# Values estimated by a neural network for real and hypothetical materials (not calculations)

When MnTeSe4 (C2/m) is calculated with ML-r2SCAN+rVV10, the predicted band gap is 0.00 eV. We ran ML-r2SCAN+rVV10 on RhCa6Te2I3 (C2/m) and found that its plasma frequency is 1.22 eV. We ran ML-HSE06 on the (11-2) facet of Ti2Tl2O5 (C2/m) (from the bulk band edges) and found that its ionization potential is 6.17 eV. When V_F in GaSbF6 (R-3) is calculated with ML-DD-RSH-CAM (remark: further charges may be stable), the transition level above valence band (0/-1) is 4.13 eV. When FeBO3(10-11)/LaP(100) is calculated with ML-r2SCAN+rVV10 with HSE06 band edges, the valence offset (film less substrate) is -2.99 eV. We ran ML-HSE06 with spin-orbit coupling where it matters, averaged at 300 K, over all directions on GaC4N2H4I3 (P-1) and found that its mean hole mass in HSE06 is 2.33 mₑ. We ran ML-r2SCAN+rVV10 on NbAu3S4 (P-43m) and found that its hole mass is 0.60 m_e. When the (101) facet of Sn3ZnCu2 (Pcca) is calculated with ML-RPBE, the adsorption energy of C by RPBE is 3.93 eV. When K2Co(H2P2O7)2·2H2O (P-1) is calculated with ML-r2SCAN+U, the bulk modulus is 27.5 GPa. When La3As2PSe3 (P-1) is calculated with ML-r²SCAN, the shear modulus is 29.4 GPa. We ran ML-r²SCAN on BaNiScS3 (P-1) and found that its bulk modulus is 61 GPa. We ran ML-HSE06 with spin–orbit coupling on the junction between In0.0625Al0.5625Ga0.375As and GaAs (substrate: GaAs(110)) (remark: this method failed a lab check) and found that its electron barrier from the first layer into the second is -0.30 eV. When a substitutional rhenium impurity at the tin site in tetragonal Cd2SnSiAs4 (I-4) is calculated with an ML model of the study of a defect (r2SCAN+rVV10, against HSE06's band edges) (remark: further charges may be stable), the defect's formation energy in mid-gap, under the growth that favours it is 2.26 eV. We ran ML-r2SCAN+rVV10 with HSE06 band edges on TbNiSb(110)/CaTiO3(010) (remark: 4f levels left out) and found that its valence offset (film less substrate) is 3.61 eV. We ran ML-r²SCAN on Cu2KSr2TlO7 (P4/mmm) and found that its energy of formation is -1.59 eV per atom. We ran ML-r²SCAN on Ni6MnHf (P63/mmc) and found that its predicted band gap is 0.00 eV. We ran ML-r²SCAN on WBaO2F4 (P2/c) and found that its hole mass is 8.7 m_e. When ZnGa2O4(100)/WSe2(0001) is calculated with ML-r2SCAN+rVV10 with HSE06 band edges, the valence offset (film less substrate) is -3.41 eV. We ran ML-r2SCAN with HSE06 band edges on HfMo2 on AlGaAs2(110) (remark: this method failed a lab check) and found that its electron barrier is 0.68 eV. We ran ML-r²SCAN on the (010) facet of CuMn3 (Cmcm) and found that its work function is 4.25 eV. We ran ML-r²SCAN on the (001) facet of Sc2OSe2 (C2/m) and found that its surface energy is 0.38 J/m². We ran ML-r²SCAN on Sr and Co on each other's sites in SrCoSe2O6 (P21/c) (charge: 0) and found that its energy to exchange two nearby atoms is 1.73 eV. We ran ML-r²SCAN on Sn5Ga2Pt3Hf3Sc2 (Fdd2) and found that its shear modulus is 62 GPa. When melt-quenched amorphous (Y2O3)0.281(MgO)0.479(Ta2O5)0.089(SiO2)0.151 is calculated with ML-HSE06 (remark: a learned potential made the glass), the predicted gap with tail states is 5.12 eV.